Estimates for ideal, clean interfaces

compound, theory, remark, W_sep [J/m²]
P4/nmm HfSiS(001) on Fd-3m LiGa(100), ML-predicted r²SCAN+rVV10, -, 0.53
F-43m ZnSe(110) on Ia-3 Pr2O3(110), ML-predicted r²SCAN+rVV10, -, 1.2
Pm-3m ThTe(110) on Pa-3 SrN2O6(110), ML-predicted r²SCAN+rVV10, this method failed a lab check: work of separation, 2.35
Fm-3m Co(100) on P4/nmm LaOF(101), ML-predicted r²SCAN+rVV10, this method failed a lab check: work of separation, 1
P6/mmm ZrB2(11-20) on R-3m Bi2Se3(0001), ML-predicted r²SCAN+rVV10, this method failed a lab check: work of separation, 1.51
cubic NiAl (110) grown on tetragonal Ta2Se (001), ML-predicted r²SCAN+rVV10, -, 0.59
cubic Fe (100) grown on cubic Ir2P (111), ML-predicted r²SCAN+rVV10, -, 3.73
cubic Ag (100) grown on tetragonal Ta2Ni (101), ML-predicted r²SCAN+rVV10, -, 3.1
cubic YPt3 (111) grown on tetragonal Sr2Nb5O9 (001), ML-predicted r²SCAN+rVV10, -, 1.82
cubic RbBr (100) grown on orthorhombic MoO3 (100), ML-predicted r²SCAN+rVV10, -, 0.18
Y(0001) on Ta2Si(101) (CuAl2 structure), ML-predicted r²SCAN+rVV10, "this method has passed no lab check, and failed one on pairs that react", 3.25
rhombohedral PdCoO2 (01-12) grown on cubic ZnGa2O4 (100), ML-predicted r²SCAN+rVV10, this method failed a lab check: work of separation, 2.09
tetragonal Ta2Ni (110) grown on monoclinic Ba2Bi2O5 (10-1), ML-predicted r²SCAN+rVV10, this method failed a lab check: work of separation, 3.38
film of Cd (0001) on BaO-terminated BaTiO3 (001), ML-predicted r²SCAN+rVV10, this method failed a lab check: a work of adhesion's change between two substrates, 0.49
P63/mmc Co(0001) on Fddd BaAu2P4(011), ML-predicted r²SCAN+rVV10, this method failed a lab check: work of separation, 2.09
RuAl(110) on MgF2(100) (rutile structure), ML-predicted r²SCAN+rVV10, this method failed a lab check: a work of adhesion's change between two substrates, 0.39